{"formula": "Ni₃B(011) [Pnma] on AlP(110) [F4̄3m]", "xc": "ML-r2SCAN+rVV10 with HSE06 band edges", "remark": "this method failed a lab check", "n-type SBH [eV]": 0.81}
{"formula": "SrZr0.25Hf0.75O3/KTaO3 on Sr0.5Pb0.5Zr0.25Sn0.75O3(001)", "xc": "an ML model of a dielectric-dependent hybrid+SOC", "remark": "this method failed a lab check", "valence band offset E_v(first layer) − E_v(second layer) [eV]": -0.48}
{"formula": "Zr₃Ni₂AgGe₃", "sg": "P6₃mc, no. 186", "case": "neutral germanium vacancy (VGe), Ge-rich chemical potentials", "xc": "ML-r2SCAN", "formation enthalpy [eV]": 3.08}
{"formula": "Mo₂N(101) [I4₁/amd] deposited on Sr₂TiO₄(001) [I4/mmm]", "xc": "ML-r2SCAN+rVV10", "remark": "this method failed a lab check", "work of separation per unit area [J/m2]": 1.87}
{"formula": "Ni5PdTe12", "sg": "Pnma", "case": "(100) surface", "xc": "ML-r2SCAN+rVV10", "E_surf [J/m2]": 0.46}
{"formula": "YZnPO", "sg": "R-3m", "case": "F on O's site", "xc": "ML-HSE06", "remark": "further charges may be stable", "trap level E_t − E_v (0/-1) [eV]": 1.79}
{"formula": "amorphous B50S50 oxynitride with 50% N", "xc": "ML-r2SCAN+rVV10", "remark": "a learned potential made the glass", "E_form [eV/atom]": -1.26}
{"formula": "Pt₂RuGa", "sg": "Fm3̄m, no. 225", "case": "neutral gallium vacancy (VGa), Ga-rich chemical potentials", "xc": "ML-r2SCAN", "formation enthalpy [eV]": 1.62}
{"formula": "Im-3m Mo(110) on R-3m Al4C3(0001)", "xc": "ML-r2SCAN+rVV10 with HSE06 band edges", "remark": "this method failed a lab check", "n-type SBH [eV]": 0.59}
{"formula": "Hg₀.₀₆₂₅Zn₀.₃₁₂₅Mg₀.₆₂₅S/In₀.₅₆₂₅Ga₀.₄₃₇₅As₀.₂₅P₀.₇₅ interface grown on GaAs(001)", "xc": "ML-HSE06+SOC", "remark": "this method failed a lab check", "valence band offset E_v(first layer) − E_v(second layer) [eV]": -1.66}
{"formula": "Mg₂S₃", "sg": "Fdd2, no. 43", "xc": "ML-r2SCAN+rVV10", "conduction-band effective mass [mₑ]": 0.61}
{"formula": "(112̄) Sr₂AlHfO₆ surface", "sg": "P2₁/c, no. 14", "xc": "ML-r2SCAN", "workfunction [eV]": 6.19}
{"formula": "a-Ca₀.₆Zr₀.₄O₁.₀₂N₀.₂₅ on 4H-SiC", "xc": "ML-r2SCAN with hybrid band edges", "remark": "a learned potential made the glass; this method failed a lab check", "conduction band offset (insulator minus the semiconductor) [eV]": -0.19}
{"formula": "FePd₉Rh₂", "sg": "P3̄m1, no. 164", "xc": "ML-r2SCAN", "bulk modulus B_0 [GPa]": 192}
{"formula": "Sn(100) on Si-ended CoSi(111) (FeSi structure)", "xc": "ML-r2SCAN+rVV10", "remark": "this method failed a lab check", "interface separation energy [J/m2]": 1.97}
{"formula": "NaGaZrO₄", "sg": "Pmc2₁, no. 26", "xc": "ML-r2SCAN", "formation energy from the elements [eV/atom]": -2.73}
{"formula": "ScOsO₄", "sg": "P2₁/c, no. 14", "xc": "ML-r2SCAN and HSE06", "static k value": 27.9}
{"formula": "SrRhBi₃", "sg": "Pmn2₁, no. 31", "xc": "ML-r2SCAN+rVV10", "unscreened plasma frequency [eV]": 2.98}
{"formula": "V₂OF₈", "sg": "P2/c, no. 13", "xc": "ML-r2SCAN+rVV10", "estimated energy band gap [eV]": 2.99}
{"formula": "La₂O₂Te(102) [I4/mmm] deposited on TiO₂(112) [I4₁/amd]", "xc": "ML-r2SCAN+rVV10", "remark": "this method failed a lab check", "work of separation per unit area [J/m2]": 0.82}
{"formula": "(210) SC16 cuprous chloride surface", "xc": "ML-r2SCAN", "E_surf [J/m2]": 0.13}
{"formula": "crystalline Ru3Ni on amorphous HfO2 with 2 O/nm² between them", "xc": "ML-r2SCAN", "remark": "a learned potential made the glass", "W_sep (unrelaxed) [J/m2]": 1.72}
{"formula": "AlAs₁₋ₓPₓ (x = 0.8125)/GaAs₁₋ₓPₓ (x = 0.8125) interface grown on GaAs(001)", "xc": "ML-HSE06+SOC", "remark": "this method failed a lab check", "valence band offset E_v(first layer) − E_v(second layer) [eV]": -0.61}
{"formula": "(013) Y₂PdGe₃ surface", "sg": "Pmm2, no. 25", "xc": "ML-RPBE", "RPBE-calculated adsorption energy E_ads for CO [eV]": -0.71}
{"formula": "Ba3CaH2S3", "sg": "P4/mmm", "xc": "ML-r2SCAN+rVV10, quasi-harmonic to first order", "r2SCAN-calculated average linear thermal expansivity at room temperature [10⁻⁶/K]": 16.3}
{"formula": "InGeAsS", "sg": "R3m, no. 160", "xc": "ML-r2SCAN+rVV10", "estimated energy band gap [eV]": 0.79}
{"formula": "CuAu(101)/rutile-structured GeO₂(101)", "xc": "ML-r2SCAN+rVV10 with HSE06 band edges", "n-type SBH [eV]": 0.65}
{"formula": "(131̄) TlB₇Al₁₆N₂₄ surface", "sg": "Pm, no. 6", "xc": "ML-r2SCAN", "E_surf [J/m2]": 1.89}
{"formula": "Tb₅NiPb₃", "sg": "P6₃/mcm, no. 193", "xc": "ML-r2SCAN", "unscreened plasma frequency [eV]": 2.11}
{"formula": "In0.4375Al0.1875Ga0.375P/In0.4375Ga0.5625P on GaAs(001)", "xc": "ML-HSE06+SOC", "remark": "this method failed a lab check", "valence band offset E_v(first layer) − E_v(second layer) [eV]": -0.11}
{"formula": "(001) SrPbOSe₂ surface", "sg": "P2₁2₁2₁, no. 19", "case": "from the bulk band edges", "xc": "ML-HSE06", "ionization energy [eV]": 5.55}
{"formula": "Zr(0001)/Sc₂O₃(110)", "xc": "ML-r2SCAN+rVV10", "remark": "this method failed a lab check", "interface separation energy [J/m2]": 1.87}